Calculated results with some random noise added

{"compound": "cubic BN", "system": "Be-on-B substitution with substitutional Mg on the B site as its nearest neighbour", "method": "approximate HSE06", "binding energy at E_F = the conduction band's bottom [eV]": -0.76}
{"compound": "monoclinic HfO2", "space_group": "P21/c", "system": "nearest-neighbor pair of an extra, interstitial H atom and substitutional Sn on the Hf sublattice", "method": "approximate HSE06", "ε(+1/-1) − E_V [eV]": 3.91}
{"compound": "GaP", "system": "Na in interstitial configuration with charge +1, zinc-blende", "method": "approximate r2SCAN", "migration barrier (in all three dimensions) [eV]": 1.18}
{"compound": "cubic Sc2O3", "system": "nearest-neighbour configuration of the Si_Sc substitutional defect and substitutional Zr on the Sc site", "method": "approximate HSE06", "binding energy (positive if they attract) (between neutral defects) [eV]": 1.27}